# Surrogate-model predictions for known or invented materials (not simulated directly)

orthorhombic SrAlSiN$_3$ [Pmc2$_1$] by ML-HSE -> estimated E$_g$ (direct) 4.13 eV
MgRa3O4 [Cmmm] by ML-HSE -> estimated E$_g$ (direct) 2.97 eV
monoclinic Sr$_2$CoSbO$_6$ [P2$_1$/c] by ML-HSE -> estimated E$_g$ (direct) 2.84 eV
Sr3CaV12O32 [C2/m] by ML-r2SCAN+U -> estimated E$_g$ (direct) 0.95 eV
monoclinic ZrSnO$_3$ [P2$_1$/c] by ML-r2SCAN+rVV10 -> estimated E$_g$ (direct) 2.50 eV
Na2Ca3F8 [C2/m] by ML-r2SCAN+U -> estimated E$_g$ (direct) 7.34 eV
tetragonal CdCuPdF$_6$ [P4$_2$nm] by ML-HSE -> estimated E$_g$ (direct) 3.55 eV
PaAsO5 [Cmce] by ML-HSE -> estimated E$_g$ (direct) 4.44 eV
orthorhombic Cd$_2$(TeO$_3$)Br$_2$ [Pccn] by ML-HSE -> estimated E$_g$ (direct) 4.28 eV
monoclinic Ce$_7$Pb$_{15}$Se$_{21}$S$_2$ [C2/m] by ML-r²SCAN -> estimated E$_g$ (direct) 0.30 eV
trigonal TlP$_3$O$_8$ [P$\bar{3}$] by ML-HSE -> estimated E$_g$ (direct) 5.84 eV
orthorhombic LiTaOF$_4$ [Imm2] by ML-r2SCANh -> estimated E$_g$ (direct) 6.29 eV